ML estimates for real and hypothetical materials (not first-principles results).

crystal & space group & case & functional & remark & result \\
\hline
Mo$_{3}$B$_{2}$ & Immm & - & ML-r2SCAN & - & interband ε2 (5 eV) 14.6 \\
AgAl3Sb2S2 & P-4m2 & - & ML-r2SCAN+rVV10 & - & mean phonon frequency 210 cm-1 \\
K$_{3}$Na$_{3}$(BO$_{3}$)$_{2}$ & R-3c & at a temperature of 300 K & ML-r2SCAN & - & median free path (heat carriers) 4.4 nm \\
Fe(110) on top of WO$_{3}$(001) & - & - & ML-r2SCAN+rVV10 & this method failed a lab check & work of adhesion (at most twice the metal's surface energy) 1.45 J/m² \\
Cu2CaCr2O6 & I4/mmm & at 300 K & ML-r2SCAN+U & - & median lifetime (heat carriers) 3.24 ps \\
Ca$_{24}$Fe$_{12}$GeAs & P4$_{2}$/mnm & - & ML-r2SCAN & - & states at the Fermi level 0.528 per eV per atom \\
Sr$_{5}$SiSb$_{2}$ & Pnma & - & ML-r2SCAN & - & hole Frohlich coupling 1.26 \\
NaLiMg2As2 & P4/nmm & at 300 K & ML-r2SCAN+rVV10 & - & lattice thermal conductivity 2.64 W/(m K) \\
K$_{2}$La$_{2}$ThO$_{6}$ & C2/m & - & ML-r2SCAN+rVV10 shifted to the HSE06 gap & - & birefringence at 589 nm 0.125 \\
ZrTiWO$_{7}$ & P3m1 & - & ML-r2SCAN+rVV10 & - & predicted least direct gap 3.22 eV \\
ZrScCu18Si2Ni2 & Fdd2 & - & ML-r2SCAN & - & reflectance (650 nm) 64.8 % \\
Ba$_{9}$BiTeClO$_{27}$ & P-3m1 & - & ML-r2SCAN+U & - & predicted least direct gap 1.98 eV \\